Approximate values: calculated results with some random noise added.

For reference, the approximate HSE metastable (5−/4−) level's depth below the conduction band minimum for a pair made of a substitutional aluminum impurity at the yttrium site and a substitutional germanium impurity at the yttrium site in cubic yttrium oxide (remark: some electrons of Al_Y–Ge_Y(-5) may be the host's own; Al_Y–Ge_Y(-5) may not be converged) is about 0.7 eV.
Going by approximate HSE, the pairing energy (neutral defects, > 0 is attractive) for N on P's site next to interstitial H in zinc-blende InP (F-43m) should be about 1.82 eV.
Based on approximate r2SCAN+rVV10 with HSE06 band edges, the CBO (AlInN₂ − GaAs) for Pmc21 AlInN2(100) [wurtzite (11-20)] on F-43m GaAs(110) is estimated at about -0.31 eV.
For SrH₂(100) with a hexagonal CdS(101̄0) overlayer, the CBO (CdS − SrH₂) at the approximate r2SCAN+rVV10 with HSE06 band edges level of theory is about -1.9 eV.
The approximate r²SCAN E(solute at interface) − E(solute in bulk In₀.₅Al₀.₅As) for a substitutional Sn impurity (Al or In site) at the In₀.₅Al₀.₅As/InP(001) interface (at a coverage of 0.72 × 10¹⁴ atoms cm⁻²) is about 0.06 eV.
In approximate r2SCAN+rVV10 with HSE06 band edges, the CBO (MoSeTe − BiI₃) associated with monolayer MoSeTe stacked on monolayer BiI₃ is about 1.18 eV.
Within the approximate HSE approximation, the pairing energy (Fermi energy at mid-gap, > 0 is attractive) for a pair made of a substitutional carbon impurity at the oxygen site and a fluorine interstitial in monoclinic zirconia (P2₁/c, monoclinic) (remark: C_O–F_i(+3) can rearrange into a lower defect; C_O–F_i can rearrange into a lower defect; F_i can rearrange into a lower defect) takes the value 2.39 eV.
Using approximate r2SCAN+rVV10 with HSE06 band edges, we find that the VBO (BN − Li₃NbO₄) for F-43m BN(100) on I-43m Li3NbO4(100) is about 2.1 eV.
When a pair made of a substitutional calcium impurity at the gallium site and a substitutional indium impurity at the gallium site in wurtzite gallium nitride (P6₃mc, hexagonal) is treated with approximate r²SCAN, the pairing energy (Ca_Ga[0] + In_Ga[0] -> (Ca_Ga–In_Ga)[0], > 0 is attractive) is about -0.1 eV.
The E(solute at interface) − E(solute in bulk GaAs) that approximate HSE assigns to O in place of As at the interface of AlAs on GaAs(001) (1.56×10¹⁴ per cm²) (remark: a nearly equal site gives another shift) is about -1.1 eV.
For monolayer LaOCl stacked on monolayer HfSe₂, approximate r2SCAN+rVV10 with HSE06 band edges gives the CBO (LaOCl − HfSe₂) as 2.6 eV.
At the approximate r²SCAN level, the upper limit on E_mig for 3D diffusion for interstitial beryllium (Beᵢ) diffusion in wurtzite aluminum nitride (q=+2) (remark: The lowest form's or the saddle's largest moves, in the smaller cell and then in HSE06, add up to over 0.8 Å, so HSE06's value is less sure) is about 1.49 eV.
Our approximate r2SCAN (VASP, relaxed) estimate of the ΔΦBn for B for Si in plane 1 (site 1, with 1 Ti and 4 Si as neighbours) at a contact of amorphous Ti0.50Si0.50 on Si, sample 23 is 0.16 eV.
